Estimated by a model fitted to DFT

Within ML-estimated r²SCAN+rVV10, the Pt (001)/HfGeO₄ (001) interface (remark: this method failed a lab check: a work of adhesion's change between two substrates) is found to have an interfacial cleavage energy of 0.9 J/m^2.
Within ML-estimated r²SCAN+rVV10, TiAl(101) on Mo2C(101) (ζ-Fe2N structure) (remark: this method has passed no lab check, and failed one on pairs that react) is found to have an interfacial cleavage energy of 4.3 J/m^2.
the Sc₂C (101̄0)/GaSb (111)A interface was studied in ML-estimated r²SCAN+rVV10 (remark: this method failed a lab check: work of separation), where its work of separation (WoS) equals 2.1 J/m^2.
the Hf₂Ge (112)/FeSe₂ (010) interface was studied in ML-estimated r²SCAN+rVV10 (remark: this method failed a lab check: work of separation), where its work of separation (WoS) equals 2.4 J/m^2.
Within ML-estimated r²SCAN+rVV10, the MgB₄ (100)/PbSe (111) interface is found to have a work of separation (WoS) of 0.8 J/m^2.
Within ML-estimated r²SCAN+rVV10, the InTe (100)/CaSe (100) interface (remark: this method failed a lab check: work of separation) is found to have a work of separation (WoS) of 0.7 J/m^2.
Within ML-estimated r²SCAN+rVV10, Im-3m V(110) on R-3c RhF3(10-14) (remark: this method failed a lab check: work of separation) is found to have a work of separation (WoS) of 5.7 J/m^2.
Within ML-estimated r²SCAN+rVV10, the LaZn (100)/BaTe₂ (100) interface (remark: this method failed a lab check: work of separation) is found to have a work of separation (WoS) of 2.2 J/m^2.
Within ML-estimated r²SCAN+rVV10, the NiTe₂ (0001)/Zn₂V₂O₇ (110) interface (remark: this method failed a lab check: work of separation) is found to have a work of separation (WoS) of 0.4 J/m^2.
Within ML-estimated r²SCAN+rVV10, the Os (0001)/ErMg (100) interface is found to have a work of separation (WoS) of 3.8 J/m^2.
I4/m Hf5Te4(110) on P-6m2 GaSe(0001) was studied in ML-estimated r²SCAN+rVV10 (remark: this method failed a lab check: work of separation), where its work of separation (WoS) equals 0.4 J/m^2.
Within ML-estimated r²SCAN+rVV10, the CuScS₂ (112̄0)/tetragonal GeO₂ (110) interface is found to have a work of separation (WoS) of 1.3 J/m^2.
Within ML-estimated r²SCAN+rVV10, the Hf₃Te₂ (001)/BaSnO₃ (100) interface (remark: this method failed a lab check: work of separation) is found to have a work of separation (WoS) of 0.5 J/m^2.
Within ML-estimated r²SCAN+rVV10, the NbRh₃ (110)/MgPd (110) interface is found to have a work of separation (WoS) of 3.3 J/m^2.
Within ML-estimated r²SCAN+rVV10, the TiGa₃ (112)/trigonal SiO₂ (101̄0) interface (remark: this method failed a lab check: work of separation) is found to have a work of separation (WoS) of 2.7 J/m^2.
Within ML-estimated r²SCAN+rVV10, the TaB (010)/TlAlF₄ (001) interface (remark: this method failed a lab check: work of separation) is found to have a work of separation (WoS) of 0.7 J/m^2.